Machine-learning estimates, not calculations

crystal, system, theory, remark, result
β-Si3N4, substitutional Ti on the Si site and one Sc atom in place of a host Si atom side by side, ML-estimated HSE06, shallow levels aren't counted, thermodynamic charge transition level (+1/0) from the valence band 0.16 eV
Si, "Ga on Si moving with a neighbouring V_Si in charge state -2, diamond-cubic", ML-estimated r2SCAN, -, long-range migration barrier 1.18 eV
bulk hexagonal BN, C on B's site next to Si on B's site, ML-estimated HSE06, -, reaction energy gain for C_B(0) + Si_B(0) → C_B–Si_B(0) 0.94 eV
rutile SnO2, substitutional Ca on the Sn site as a nearest neighbour of substitutional P on the O site, surrogate HSE06, -, binding energy (positive if they attract) (Ca_Sn(-2) + P_O(+1) → Ca_Sn–P_O(-1)) 1.39 eV
wurtzite BeO, single Ga atom replacing Be with C at a site normally held by O as its nearest neighbour, ML-HSE06, shallow levels aren't counted, +2/+1 thermodynamic level (from VBM) 2.03 eV
α-Al2O3, extra Be atom between lattice sites and La on the Al sublattice side by side, ML-estimated HSE06, -, fixed-charge binding energy (q = 0) 0.36 eV
beta-Ga2O3, nearest-neighbor pair of a N interstitial and a C atom occupying an O site, ML-HSE06, -, neutral complex dissociation energy 1.67 eV
diamond, diffusing Ag interstitials in charge state -1, ML-HSE06, -, activation energy for migration 5.36 eV
alpha-GaN, interstitial Mn beside Ta at a Ga site, surrogate HSE06, -, binding energy (Fermi level at the valence band's top) -2.24 eV
monoclinic ZrO2, O_i defect with an interstitial F atom as its nearest neighbour, ML-HSE06, -, "binding energy, neutral complex from neutral partners 0.46 eV"
4H-SiC, F on Si's site next to interstitial Cu, ML-estimated HSE06, shallow levels aren't counted, transition level below conduction band (0/-1) 0.78 eV
wurtzite zinc oxide, interstitial O paired with vanadium in an interstitial position, ML-HSE06, -, "association energy (neutral pair from neutral constituents, isolated defects minus complex) 0.66 eV"